Machine-learning estimates, not calculations

formula  theory  work of separation [J/m²]
Fm-3m Ir(111) deposited on Cmcm YGe3(010)  ML-estimated r²SCAN+rVV10  4.16
P6_3/mmc Al5C3N(0001) deposited on R-3m Ca2PI(0001)  ML-estimated r²SCAN+rVV10  0.21